# Estimates from a network trained on simulations for materials that may not exist

When the Pd(100)–1L WSSe (S side down) interface is calculated with ML-r²SCAN+rVV10 with HSE06 band edges (remark: this method failed a lab check), the n-type SBH is 0.91 eV.
When monolayer TiS3 on Ru(10-10) is calculated with ML-r²SCAN+rVV10 with HSE06 band edges (remark: this method failed a lab check), the n-type SBH is 0.05 eV.